| formula | space group | method | offset of the lowest direct gap above the band gap computed with DD-r²SCANH [eV] |
|---|---|---|---|
| PtSc7I2Br7O7 | P2/c | ML-DD-r2SCANH with spin-orbit coupling | 0.013 |